Rough figures, taken from calculations and perturbed at random

When B occupying one Ga site as a nearest neighbour of As occupying one N site in wurtzite GaN (P63mc) is calculated with approximate HSE06 (remark: As_N–B_Ga(+4) may not be converged), the CBM-referenced depth of ε(+4/+2) is 2.95 eV.
We ran approximate HSE06 on F replacing an O atom next to substitutional La on the Zr sublattice in Hf0.5Zr0.5O2 in hafnia's polar orthorhombic form, with Hf and Zr in alternate (001) planes (remark: F_O–La_Zr(-2) has rearranged away from the named sites; the host may rearrange around F_O–La_Zr(-2)) and found that its ε(0/-2) measured down from the conduction band edge is 0.39 eV.
We ran approximate HSE06 on a Zn_Ga substitution in InGaZnO4 (P2/m) (an ordered alloy) and found that its CBM-referenced depth of ε(+1/0) is 2.24 eV.
We ran approximate HSE06 on the nearest-neighbour configuration of Hf substituting for Al and one La atom in place of a host Al atom in alpha-Al2O3 (R-3c) and found that its charge transition level (+2/+1) below the conduction band minimum is 7.71 eV.